{"formula": "amorphous Al65P24Ta11", "xc": "ML-r²SCAN", "remark": "a learned potential made the glass; the modulus is about 15% above a fully relaxed glass's", "E [GPa]": 108}
{"formula": "a-Al2O3–B2O3–CaO (66.4 mol% Al2O3, 20.6 mol% B2O3, 13.1 mol% CaO)", "xc": "ML-r2SCAN+rVV10", "remark": "a learned potential made the glass", "E [GPa]": 121}